Estimates for ideal, clean interfaces

With ML-predicted r2SCAN+rVV10, we obtain for the Fm-3m NbC(100)/P63mc KSnAs(10-10) interface (remark: this method failed a lab check: work of separation) a work of separation of 0.76 J/m².